Output of a DFT surrogate for possibly hypothetical materials:

compound & space group & method & remark & result \\
\hline
amorphous Si79Sc21 oxynitride with 11% N & - & ML-r²SCAN & a learned potential made the glass & ΔE$_f$ -2.81 eV/atom \\
Al$_3$Sn$_2$Te$_3$Ru$_5$ & Pbca & ML-r²SCAN & - & bulk modulus B$_0$ 134 GPa \\
amorphous Si$_{0.52}$Na$_{0.32}$B$_{0.16}$O$_{1.44}$ & - & ML-r²SCAN+rVV10 & a learned potential made the glass & dens. 2.27 g/cm^3 \\
amorphous silicon scandium titanium oxynitride (Si$_{0.85}$Sc$_{0.09}$Ti$_{0.06}$O$_{1.446}$N$_{0.339}$) & - & ML-r²SCAN & a learned potential made the glass & ΔE$_f$ -2.57 eV/atom \\
F-43m TmNiSb(100) on C2/c Y2MoO6(100) & - & ML-r²SCAN+rVV10 & this method failed a lab check & work of separation per unit area 1.53 J/m^2 \\
zinc orthostannate (101) (Imma) [spinel (111)]/silicon(110) (Fd$\bar{3}$m), lattice match 2 & - & ML-r²SCAN+rVV10 with HSE06 band edges & - & valence band offset (Zn$_2$SnO$_4$ relative to Si) -2.22 eV \\
ScNbO4 & I41/a & ML-r²SCAN & - & modulus of rigidity (G) 49.1 GPa \\
ScLiSb$_4$O$_8$ & P$\bar{4}$b2 & ML-HSE06 & - & estimated E$_g$ 3.40 eV \\